Learned estimates of DFT results for known or invented materials (not calculations).

formula & symmetry & method & result \\
\hline
Mg4BeSi10O25 & Cmme & ML-LDA & electronic permittivity 2.32 \\
Ba$_2$ScIrO$_6$ & #1 & ML-PBEsol+U & electronic permittivity 8.9 \\
P$_2$SO$_6$ & #18 & ML-r2SCAN and r2SCAN+rVV10 & electronic permittivity 2.62 \\
RbF5 & P1 & ML-HSE06 & electronic permittivity 2.28 \\
Na$_3$SrLi$_2$GdI$_{10}$ & #4 & ML-r2SCAN & electronic permittivity by r2SCAN 3.52 \\
MgSn$_2$F$_6$ & #136 & ML-r2SCAN+U and HSE06 & electronic permittivity 2.75 \\
Cu$_5$Re$_3$Hg$_6$O$_{20}$ & #82 & ML-r2SCAN+U and HSE06 & electronic permittivity 5.45 \\
Ag$_2$AuBF$_6$ & #174 & ML-r2SCAN & electronic permittivity 2.94 \\
Ba$_3$LaSbO$_7$ & #1 & ML-r2SCAN+U and HSE06 & electronic permittivity 3.72 \\
K2LiAlP2 & Ibam & ML-HSE06 & electronic permittivity 5.28 \\
samarium disulfide & #12 & ML-HSE06 & electronic permittivity 6.00 \\
ordered Ga$_{0.25}$Al$_{0.75}$N & #6 & ML-r2SCAN & electronic permittivity by r2SCAN 4.49 \\
SrY$_{15}$CrGeMoO$_{38}$ & #102 & ML-HSE06 & electronic permittivity 4.26 \\
KNaScNbO5 & P4/nmm & ML-r2SCAN & electronic permittivity by r2SCAN 3.31 \\
eulytine-type BGO & - & ML-r2SCAN & electronic permittivity by r2SCAN 4.19 \\
CrAs5Os2Se3 & P321 & ML-r2SCAN & electronic permittivity 18.5 \\
C$_7$H$_{11}$CuI$_2$N$_2$ & #12 & ML-HSE06 & electronic permittivity 3.14 \\
CdTe & F-43m & ML-r2SCAN and r2SCAN+rVV10 & electronic permittivity 7.49 \\
SrMgSbF & #129 & ML-HSE06 & electronic permittivity 6.40 \\
Sr3Ti2AsO9 & C2/m & ML-r2SCAN+U and HSE06 & electronic permittivity 5.24 \\
MnSc$_4$Se$_7$ & #1 & ML-HSE06 & electronic permittivity 8.2 \\
NaCa$_2$LuTi$_4$O$_{12}$ & #6 & ML-r2SCANh & electronic permittivity 5.05 \\
AgAlSi$_3$O$_8$ & #2 & ML-r2SCAN & electronic permittivity 2.52 \\
SrZn(OH)$_4$·H$_2$O & #2 & ML-HSE06 & electronic permittivity 2.43 \\
FrCuScF6 & Imma & ML-r2SCAN & electronic permittivity 2.55 \\
SrP2N4 & Cc & ML-HSE06 & electronic permittivity 3.94 \\
Li$_4$ZnSiGeS$_7$ & #87 & ML-HSE06 & electronic permittivity 4.27 \\
Li$_2$PaSe$_3$ & #71 & ML-HSEsol & electronic permittivity 6.21 \\
Zn$_3$HfTi$_2$N$_6$ & #157 & ML-r2SCAN & electronic permittivity 9.5 \\
KGaSb4PdF19 & Pm & ML-HSE06 & electronic permittivity 2.48 \\
ZnCdSiTe$_5$ & #37 & ML-HSE06 & electronic permittivity 9.2 \\
GeTh$_2$S$_6$ & #15 & ML-HSE06 & electronic permittivity 6.55 \\